- a-Si27Ga7.6O65.4: ML-r2SCAN+rVV10 (remark: a learned potential made the glass) modulus of elasticity 64 GPa